Surrogate-model predictions for known or invented materials

Calculations on a (011) slab of RhPd<sub>2</sub>As<sub>6</sub> (space group P2<sub>1</sub>/c, No. 14) with ML-r2SCAN meta-GGA yield a surface energy of 0.9 J/m².
With ML-r2SCAN with HSE06 band edges, we obtain for As<sub>i</sub> in LaZn<sub>3</sub>As<sub>3</sub> (space group P6<sub>3</sub>/mmc, No. 194) (growth conditions most conducive to defect formation) (remark: further charges may be stable) a formation energy with Fermi level in mid gap of 2.1 eV.
With ML-HSE06 + SOC, we obtain for In0.5Ga0.5As0.3125P0.6875/In0.25Ga0.75As0.4375Sb0.5625 on In0.25Al0.75As(001) (remark: this method failed a lab check) a hole barrier from the first layer into the second of -0.9 eV.
Calculations on Tm (space group P6<sub>3</sub>/mmc, No. 194) with ML-r2SCAN meta-GGA (remark: without LO-TO splitting) yield a top optical phonon of 110 cm⁻¹.
Calculations on Sn<sub>2</sub>H<sub>6</sub>AuO<sub>2</sub>PS<sub>2</sub> (space group P-1, No. 2) with ML-HSE06 hybrid DFT yield an estimated band gap of 2.6 eV.
With ML-r2SCAN+rVV10, we obtain for a (010) slab of Sc<sub>4</sub>O<sub>4</sub>S<sub>3</sub> (space group Amm2, No. 38) an ionization potential of 5.2 eV.
Calculations on Li(110) on a Ni<sub>2</sub>B(101) substrate with ML-r2SCAN+rVV10 (remark: this method failed a lab check) yield a work of separation of 2.7 J/m².
Calculations on a (111) slab of Sr<sub>2</sub>AgSn<sub>3</sub> (space group Fmmm, No. 69) with ML-r2SCAN meta-GGA yield a work function of 3.5 eV.
Calculations on melt-quenched amorphous Si<sub>29</sub>Te<sub>33</sub>Se<sub>38</sub> (at.%) with ML-r2SCAN+D3 (remark: a learned potential made the glass) yield a formation energy of -0.2 eV/atom.
Calculations on Ca<sub>5</sub>GeN<sub>2</sub> (space group P2<sub>1</sub>/c, No. 14) with ML-HSE06 hybrid DFT yield an estimated band gap of 0.5 eV.
Calculations on neutral Vac<sub>S</sub> in Sr<sub>5</sub>Nb<sub>4</sub>S<sub>15</sub> (space group P-3c1, No. 165) (S-rich) with ML-HSE06 hybrid DFT yield a defect formation energy of 1.4 eV.
With ML-r2SCAN meta-GGA, we obtain for BaSc<sub>2</sub>Ta<sub>2</sub>PbO<sub>10</sub> (space group C2/m, No. 12) an electronic permittivity by r2SCAN of 4.9.
With ML-r2SCAN+rVV10 with HSE06 band edges, we obtain for cubic ThTe(100) on a cubic LaAlO<sub>3</sub>(100) substrate (remark: this method failed a lab check) an electron barrier of 0.5 eV.
Calculations on La<sub>3</sub>C<sub>2</sub>N (space group P-3m1, No. 164) with ML-r2SCAN meta-GGA yield an energy of formation of -0.6 eV per atom.
With ML-r2SCAN meta-GGA, we obtain for ordered Cs<sub>2</sub>Ga<sub>0.5</sub>Al<sub>0.5</sub>Bi<sub>2</sub> (space group P2<sub>1</sub>/m, No. 11) a shear modulus of 5 GPa.
Calculations on amorphous Si59Mg28Sc13 oxide with ML-r2SCAN meta-GGA (remark: a learned potential made the glass) yield an estimated gap with tail states of 4.3 eV.
With ML-r2SCAN meta-GGA, we obtain for HoAlCu<sub>3</sub>IrAu<sub>13</sub> (space group P-62m, No. 189) a resistivity at 300 K of 17 μΩ cm.
With an ML model of the study of a defect (r2SCAN, against HSE06's band edges, with one trapped carrier's self-interaction removed), we obtain for Ni<sub>Al</sub> in ZnAlPSe (space group R3m, No. 160) (remark: further charges may be stable) a defect's formation energy in mid-gap, under the growth that favours it of 1.8 eV.
With ML-r2SCAN meta-GGA, we obtain for Zr<sub>2</sub>NiGa (space group P2<sub>1</sub>/m, No. 11) a plasma frequency of 3.0 eV.
With ML-evGW0, we obtain for Na<sub>6</sub>Hf<sub>2</sub>Zn<sub>9</sub>Si<sub>9</sub>As<sub>4</sub>O<sub>44</sub> (space group Cm, No. 8) an estimated band gap of 6.5 eV.
Calculations on Au(111)/ML ZrSe<sub>3</sub> with ML-r2SCAN+rVV10 with HSE06 band edges (remark: this method failed a lab check) yield an electron barrier of 0.3 eV.
With ML-r2SCAN with HSE06 band edges, we obtain for H<sub>i</sub> in orthorhombic Al<sub>2</sub>Mo<sub>3</sub>O<sub>12</sub> (remark: further charges may be stable) a transition level above valence band (+1/0) of 3.8 eV.
With ML-r2SCAN meta-GGA, we obtain for amorphous B71Pb22Ti7 oxide (remark: a learned potential made the glass) a static dielectric constant of 9.
Calculations on neutral Vac<sub>O</sub> in FeB<sub>2</sub>O<sub>4</sub> (space group I-4, No. 82) (O-rich) with ML-r2SCAN+U yield a defect formation energy of 6.2 eV.
Calculations on Ac<sub>2</sub>Ho<sub>4</sub>Th<sub>2</sub>S<sub>2</sub>O<sub>19</sub> (space group C2/c, No. 15) with ML-r2SCAN+rVV10 yield a hole mass of 4 m_e.
Calculations on CuTiO3 (space group C2/m) with ML-r2SCAN meta-GGA yield a shear modulus of 54 GPa.
Calculations on a (21-32) slab of YFe<sub>3</sub>In<sub>2</sub> (space group P6/mmm, No. 191) with ML-r2SCAN meta-GGA yield a surface energy of 1.3 J/m².
With an ML model of the study of adsorption in HSE06+D4 (starting from r2SCAN+rVV10's structures), we obtain for the (110) surface of Na17Al5O16 (space group Cm) an adsorption energy of H by HSE06+D4 of -0.3 eV.
With ML-RPBE, we obtain for a B2CuIr2(10-12) slab (space group P-3m1) an adsorption energy of H by RPBE of -0.3 eV.
Calculations on a (010) slab of YBiO<sub>3</sub> (space group Pnma, No. 62) with an ML model of the study of adsorption in HSE06 (starting from r2SCAN's structures) yield an adsorption energy of OH by HSE06 of 1.4 eV.
With ML-r2SCAN meta-GGA, we obtain for a (010) slab of Ba<sub>2</sub>YSbO<sub>6</sub> (space group P2<sub>1</sub>/c, No. 14) (from the bulk band edges) an ionization potential of 6.3 eV.
With ML-r2SCAN meta-GGA, we obtain for a (111) slab of EuPt<sub>3</sub> (space group Pm-3m, No. 221) a surface energy of 1.3 J/m².